Estimates for ideal, clean interfaces

{"formula": "orthorhombic Bi2SiO5(100) on a tetragonal SnO(001) substrate", "xc": "estimated r2SCAN+rVV10", "separation work [J m⁻²]": 0.51}